ML estimates (not first-principles results)

| Formula | Symmetry | Case | Functional | Remark | Transition level ε(0/+) measured from the VBM [eV] |
|---|---|---|---|---|---|
| Ca₂O₄Zr | Pbam | chlorine substituting for oxygen (Cl_O) | ML-r2SCAN with HSE06 band edges | further charges may be stable | 4.9 |
| HgMoTeO6 | P-421m | Mo on Te's site | ML-r2SCAN+rVV10 with HSE06 band edges | further charges may be stable | 2.7 |
| titanium pyroarsenate (TiAs₂O₇) | C2/c | sulfur substituting for arsenic (S_As) | ML-r2SCAN with HSE06 band edges | further charges may be stable | 3.8 |
| GaLu₅S₉ | P1̄ | fluorine substituting for sulfur (F_S) | ML-r2SCAN with HSE06 band edges | further charges may be stable | 2.7 |